{"compound": "PtTe2 on top of ZnO(000-1)", "method": "ML-r2SCAN with HSE06 band edges", "remark": "this method failed a lab check", "n-type Schottky barrier height [eV]": 1.54}
{"compound": "AuPb3 on top of H-terminated diamond(100)", "method": "ML-r2SCAN with HSE06 band edges", "remark": "this method failed a lab check", "n-type Schottky barrier height [eV]": 4.91}
{"compound": "SrGe on top of β-Ga2O3(100)", "method": "ML-r2SCAN with HSE06 band edges", "remark": "this method failed a lab check", "n-type Schottky barrier height [eV]": -0.06}
{"compound": "PdGa on top of β-Ga2O3(001)", "method": "ML-r2SCAN with HSE06 band edges", "remark": "this method failed a lab check", "n-type Schottky barrier height [eV]": 1.06}
{"compound": "LaH2 on O-terminated diamond(111)", "method": "ML-r2SCAN with HSE06 band edges", "remark": "this method failed a lab check", "n-type Schottky barrier height [eV]": 4.05}
{"compound": "CuAl2 on top of N-terminated diamond(100)", "method": "ML-r2SCAN with HSE06 band edges", "remark": "this method failed a lab check", "n-type Schottky barrier height [eV]": 3.27}
{"compound": "Ti4P3 on top of β-Ga2O3(001)", "method": "ML-r2SCAN with HSE06 band edges", "remark": "this method failed a lab check", "n-type Schottky barrier height [eV]": -0.04}
{"compound": "NiB on top of AlGaN2(0001)", "method": "ML-r2SCAN with HSE06 band edges", "remark": "this method failed a lab check", "n-type Schottky barrier height [eV]": 2.22}
{"compound": "Pd2B on top of Si(111), with interfacial Hf", "method": "ML-r2SCAN with HSE06 band edges", "remark": "this method failed a lab check", "n-type Schottky barrier height [eV]": 0.48}
{"compound": "TiAl3 on InAlP2(110)", "method": "ML-r2SCAN with HSE06 band edges", "remark": "this method failed a lab check", "n-type Schottky barrier height [eV]": 0.87}
{"compound": "V3Ge on top of 3C-SiC(110)", "method": "ML-r2SCAN with HSE06 band edges", "remark": "this method failed a lab check", "n-type Schottky barrier height [eV]": 0.36}
{"compound": "AuIn2 on O-terminated diamond(110)", "method": "ML-r2SCAN with HSE06 band edges", "remark": "this method failed a lab check", "n-type Schottky barrier height [eV]": 3.52}
{"compound": "Mo8P5 on top of Si(110)", "method": "ML-r2SCAN with HSE06 band edges", "remark": "this method failed a lab check", "n-type Schottky barrier height [eV]": 0.52}
{"compound": "LaZn5 on Si(001)", "method": "ML-r2SCAN with HSE06 band edges", "remark": "this method failed a lab check", "n-type Schottky barrier height [eV]": 0.28}
{"compound": "Mo2B on top of CdZnTe2(001)", "method": "ML-r2SCAN with HSE06 band edges", "remark": "this method failed a lab check", "n-type Schottky barrier height [eV]": 0.86}
{"compound": "V2C on GaAs(001)", "method": "ML-r2SCAN with HSE06 band edges", "remark": "this method failed a lab check", "n-type Schottky barrier height [eV]": 0.57}
{"compound": "VRh on InGaP2(110)", "method": "ML-r2SCAN with HSE06 band edges", "remark": "this method failed a lab check", "n-type Schottky barrier height [eV]": 0.81}
{"compound": "W2B on AlGaN2(000-1)", "method": "ML-r2SCAN with HSE06 band edges", "remark": "this method failed a lab check", "n-type Schottky barrier height [eV]": 1.21}
{"compound": "La2Sb on top of Si(110), with interfacial Sc", "method": "ML-r2SCAN with HSE06 band edges", "remark": "this method failed a lab check", "n-type Schottky barrier height [eV]": 0.34}
{"compound": "Pt on SiGe(110)", "method": "ML-r2SCAN with HSE06 band edges", "remark": "this method failed a lab check", "n-type Schottky barrier height [eV]": 0.83}
{"compound": "Ta3Au on Ga2AsP(110)", "method": "ML-r2SCAN with HSE06 band edges", "remark": "this method failed a lab check", "n-type Schottky barrier height [eV]": 0.97}
{"compound": "Ni2Si on top of N-terminated diamond(100)", "method": "ML-r2SCAN with HSE06 band edges", "remark": "this method failed a lab check", "n-type Schottky barrier height [eV]": 3.19}
{"compound": "IrGa on top of Si(111)", "method": "ML-r2SCAN with HSE06 band edges", "remark": "this method failed a lab check", "n-type Schottky barrier height [eV]": 0.70}
{"compound": "Sc3CoC4 on N-terminated diamond(111)", "method": "ML-r2SCAN with HSE06 band edges", "remark": "this method failed a lab check", "n-type Schottky barrier height [eV]": 1.54}